Source of all values: a machine-learned model estimating the named method's output, not calculations or measurements. Some random noise has been added.

ML-r2SCAN+rVV10 | the Co(0001)/Ti-ended Ti5Si3(0001) (Mn5Si3 structure) stack with 1/4 ML of S between the layers (remark: this method has passed no lab check, and failed one on pairs that react) | interfacial work of separation | 2.18 J/m2
ML-r2SCAN+rVV10 predicts the relaxed work of separation (cost per unit area of detaching the film, with the impurity on the more favourable face) for the W(110)/α-cristobalite-type SiO2(101) interface with Cl at a dose of 9.8e14 cm^-2 (remark: this method failed a lab check: a work of adhesion's change between two substrates) to be 0.3 J/m².
For the Al3Sc(111)/HfSi(210) (FeB structure) interface after the addition of 6.6 atoms of Si per square nanometre (remark: this method has passed no lab check, and failed one on pairs that react), the relaxed work of separation (impurity left on the energetically preferred surface) at the ML-r2SCAN+rVV10 level of theory is 2.1 J/m².
With the ML-r2SCAN functional, the film-substrate work of separation (including relaxation, with the impurity remaining on the surface where it is more stable) for Si2N2O(010) (sinoite structure) coated with In(101), with 4.7e14 Al atoms per square centimetre at the boundary (remark: not checked against measurements) works out to 0.7 J/m2.
Estimated relaxed separation work for Pb(111) on B-ended aluminium diboride-type ZrB2(0001) with O at a coverage of 1.29 ML where the two meet (remark: not checked against measurements) (ML-r2SCAN): 0.30 J/m².
In the case of TiAl(101) bonded to AlF3(01-12) (rhombohedral trifluoride structure) with 7.6e14 F atoms per square centimetre in between (remark: this method failed a lab check: a work of adhesion's change between two substrates), the relaxed separation work from ML-r2SCAN+rVV10 is 0.8 J/m².
